ML-r²SCAN+rVV10 predicts that K6Y2SiSn2Se12 (R-3) has an estimated band gap of 1.61 eV.
ML-r2SCAN meta-GGA predicts that K2MgN4H8 (P2_1/c, No. 14) has a formation energy of -0.51 eV/atom.
ML-r²SCAN+rVV10 predicts that SnF4 (stannic fluoride) (I4/mmm, No. 139) has a mean lattice thermal conductivity with one isotope of each element at 300 K by the Boltzmann equation in r2SCAN of 6.1 W/(m K).
ML-HSE06+SOC gives the germanium/In0.125Ga0.875As0.125Sb0.875 heterojunction on a (001) AlP0.8125Sb0.1875 substrate (remark: this method failed a lab check) an electron barrier from the first layer into the second of -0.06 eV.
an ML model of the study of adsorption in HSE06 (starting from r²SCAN's structures) gives a (0001)-oriented surface of V2Cr3Ge3 (P6_3/mcm, No. 193) an adsorption energy of H by HSE06 of -0.82 eV.
ML-r²SCAN+rVV10 with HSE06 band edges gives 1L-PtSe2 in contact with ruthenium aluminide (110) (remark: this method failed a lab check) an electron barrier of 1.11 eV.
ML-r2SCAN meta-GGA gives a (20-21)-oriented surface of Ni7Lu3B2 (P6_3/mmc, No. 194) a work function of 3.85 eV.
ML-r²SCAN+D3 gives glassy Ga40Mg13Te19S28 (at.%) (remark: a learned potential made the glass) an estimated gap without tail states of 1.92 eV.
ML-HSE06 hybrid DFT predicts that V16InBi15O64 (I-4m2, No. 119) has an estimated band gap of 3.90 eV.
ML-r2SCAN meta-GGA predicts that glassy Si0.6La0.22Ta0.18O1.117N0.575 (remark: a learned potential made the glass) has a formation energy of -2.41 eV/atom.
ML-r2SCAN meta-GGA gives glassy Co17Cr6P65C12 (at.%) (remark: a learned potential made the glass) a formation energy of -0.10 eV/atom.
ML-r2SCAN meta-GGA gives Nowotny–Juza lithium zinc phosphide (temperature: 300) a mean lattice thermal conductivity with one isotope of each element at 300 K by the Boltzmann equation in r2SCAN of 9.2 W/(m K).